Predictions of a model fitted to DFT for possibly hypothetical materials:

With ML-r2SCAN+rVV10, we obtain for C9H4N2O4Pb (P21/c) an electron effective mass of 4.4 electron masses.
With ML-r2SCAN+rVV10, we obtain for trigonal cesium lithium lead chloride (CsLiPbCl₆) (P312) an electron effective mass of 1.67 electron masses.
With ML-r2SCAN meta-GGA, we obtain for orthorhombic yttrium cobalt oxide (YCoO₂) (Pnma) an electron effective mass of 1.37 electron masses.
Calculations on TlPCF8 (P21/c) with ML-r2SCAN meta-GGA yield an electron effective mass of 1.57 electron masses.
Calculations on tetragonal Ge₂TeS₆ (P4₂/mnm) with ML-r2SCAN meta-GGA yield an electron effective mass of 0.46 electron masses.
With ML-r2SCAN+U, we obtain for orthorhombic Fe₃O₇As (Pna2₁) an electron effective mass of 16.3 electron masses.
With ML-r2SCAN+rVV10, we obtain for triclinic Si₂As₃PO₁₄ (P1) an electron effective mass of 0.63 electron masses.
With ML-r2SCAN meta-GGA, we obtain for monoclinic barium palladium fluoride (BaPdF₅) (C2/c) an electron effective mass of 1.52 electron masses.